Machine-learning estimates, not calculations

Crystal; Theory; Remark; Result
Na(110)/AlN(11−20) stack; ML-r2SCAN+rVV10; this method failed its lab check; separation work 0.82 J/m^2
P63/mmc Nb2GaC(0001) on P42/n Zr3Si(110); ML-r2SCAN+rVV10; -; ideal work of separation (W_sep) 4.22 J/m^2
P213 CoSi(110) on Pm-3m Sc3InN(110); ML-r2SCAN+rVV10; -; ideal work of separation (W_sep) 3.03 J/m^2
tetragonal Mo3B2(100)/α-Ge3N4(10-10); ML-r2SCAN+rVV10; this method failed a lab check: work of separation; ideal work of separation (W_sep) 3.48 J/m^2
cubic GaSb(110)/rhombohedral CaPtF6(11-20); ML-r2SCAN+rVV10; -; ideal work of separation (W_sep) 0.74 J/m^2
Cmcm ZrGe2(010) on Fm-3m NaCl(110); ML-r2SCAN+rVV10; this method failed a lab check: work of separation; ideal work of separation (W_sep) 0.41 J/m^2
monoclinic TaSb2(001)/β-BaCu4S3(021); ML-r2SCAN+rVV10; this method failed a lab check: work of separation; ideal work of separation (W_sep) 1.88 J/m^2
Ga(010)/Mo2C(101) stack; ML-r2SCAN+rVV10; this method has passed no lab check, and failed one on pairs that react; separation work 3.03 J/m^2
Pm-3m TbHg(110) on I4/mcm Co2B(110); ML-r2SCAN+rVV10; -; ideal work of separation (W_sep) 3.5 J/m^2
cubic LaZn(110)/tetragonal Ta5Ge3(110); ML-r2SCAN+rVV10; -; ideal work of separation (W_sep) 3.09 J/m^2
rhombohedral CdCl2(0001)/orthorhombic Ca3AsN(110); ML-r2SCAN+rVV10; -; ideal work of separation (W_sep) 0.56 J/m^2
Heusler Co2MnSn(100)/orthorhombic KNbO3(010); ML-r2SCAN+rVV10; this method failed a lab check: work of separation; ideal work of separation (W_sep) 1.7 J/m^2